Machine-learning estimates, not calculations

K$_{2}$SiF$_{6}$(110) on ilmenite-type CaSnO$_{3}$(10$\bar{1}$4) by ML-predicted r2SCAN+rVV10 → work of separation 0.94 J/m²
Ir$_{4}$Si$_{5}$(100) on Pd$_{2}$Si(10$\bar{1}$0) by ML-predicted r2SCAN+rVV10 → work of separation 3.46 J/m²